Output of a DFT surrogate for known or invented materials (not calculations):

[ML-r²SCAN+U and HSE06] Lu2V2O7 in P1, triclinic: largest clamped film e31f = 0.97 C/m²
[ML-DFT (r2SCAN)] La3Bi5ZrO14 in P321, trigonal: largest clamped film e31f = 1.78 C/m²
[ML-DFT (r2SCAN)] In2FeF9 in P321, trigonal: largest clamped film e31f = 0.214 C/m²
[ML-r²SCAN+rVV10 and r²SCAN] Nd2Se2Te in Cmc2_1, orthorhombic: largest clamped film e31f = 0.59 C/m²
[ML-DFT (r2SCAN)] BaMg2O3 in Cc, monoclinic: largest clamped film e31f = 0.76 C/m²
[ML-DFT (r2SCAN)] La2Si2ON4 in P2_1, monoclinic: largest clamped film e31f = 0.72 C/m²
[ML-DFT (r2SCAN)] Cu6HfWS8 in F-43m: largest clamped film e31f = 0.116 C/m²
[ML-r²SCAN+U and HSE06] SmCrO4 (samarium chromate(V)) in I4_122, tetragonal: largest clamped film e31f = 0.158 C/m²